Predictions of a model fitted to DFT (not first-principles results):

formula; space group; system; theory; remark; result
a-Si₉As₂₃Se₁₈S₅₀; -; -; ML-HSE06; a learned potential made the glass; predicted electronic band gap ignoring tail states 2.77 eV
Nb₄AlSi₃Ni₅Rh₄; P-6m2; -; ML-r²SCAN; -; predicted VBM–CBM gap 0.00 eV
VBaO₃F; Pnma; -; ML-r2SCAN+rVV10; -; predicted VBM–CBM gap 2.77 eV
Sr2PF; Fd-3m; -; ML-r²SCAN; -; predicted VBM–CBM gap 1.60 eV
SnClF; Pnma; (001) surface; ML-r²SCAN; -; ionization energy 6.62 eV
two-layer FeS slab; -; -; ML-r2SCAN+rVV10; this method failed a lab check; reversible work of separation per unit interface area 0.329 J/m2
AlYO₃; R-3; O vacancy migration, ion charge: -2, path: the easiest; ML-r2SCAN on a learned potential's paths; -; activation barrier for hopping 0.63 eV
In0.25Al0.3125Ga0.4375N/In0.125Ga0.875N on ZnO(0001); -; -; ML-HSE06 with spin–orbit coupling; this method failed a lab check; CBO (In₀.₁₂₅Ga₀.₈₇₅N − In₀.₂₅Al₀.₃₁₂₅Ga₀.₄₃₇₅N) -0.08 eV
TiHf₂O₆; Pbcn; -; ML-r²SCAN; -; static dielectric constant κ 32.2
two-layer Co₂SbS₂ slab; -; -; ML-r2SCAN+rVV10; this method failed a lab check; reversible work of separation per unit interface area 0.532 J/m2
IrRa₂O₄; I4/mmm; neutral Ir vacancy (V_Ir), Ir-rich; ML-r²SCAN; -; E_f 1.02 eV
amorphous Ta50Lu30Al20 oxide; -; -; ML-r2SCAN with HSE06's shift; "a learned potential made the glass; this method failed a lab check"; predicted Tauc gap energy ET 4.91 eV
Ga₈ScGd₇O₂₄; Cm; -; ML-HSE06; -; predicted VBM–CBM gap 5.87 eV
TiGe₂; Fddd; Ge vacancy migration, path: the easiest; ML-r2SCAN on a learned potential's paths; -; activation barrier for hopping 0.21 eV
Ir₃Mg₂Si; P6₃/mmc; (0001) surface plane; ML-r²SCAN; -; surface energy 1.78 J/m2
Ti₅ZnN₆; C2/m; neutral N vacancy (V_N), N-rich; ML-r²SCAN; -; E_f 2.72 eV
amorphous Ti40Hf36La12Si12 oxide; -; -; ML-r2SCAN with HSE06's shift; "a learned potential made the glass; this method failed a lab check"; predicted Tauc gap energy ET 4.36 eV
YbMgPd; Pnma; Mg and Pd on each other's sites, charge: 0; ML-r²SCAN; -; E_f (close antisite pair) 1.24 eV
Sn₂ZrTh₃N₄; P-4; (100) surface plane; ML-r²SCAN; -; surface energy 1.10 J/m2
MgCaSi; Pnma; Ca vacancy (V_Ca); ML-HSE06; further charges may be stable; (0/-1) charge transition level above the VBM 0.00 eV
PdGe (101) on a La₂O₂Te (101) substrate; -; -; ML-r2SCAN+rVV10; this method failed a lab check; work of separation (WoS) 0.89 J/m2
ScYFr₃Cl₉; R-3; -; ML-r²SCAN; -; bulk modulus K 15.8 GPa
GeS₂; Pbcn; substitutional Co impurity at the Ge site (Co_Ge); ML-r2SCAN with HSE06 band edges; further charges may be stable; (0/-1) charge transition level above the VBM 1.30 eV
ThRh₃ (110) on a BP (111)B substrate, fit 2; -; -; ML-r2SCAN+rVV10; this method failed a lab check; work of separation (WoS) 4.01 J/m2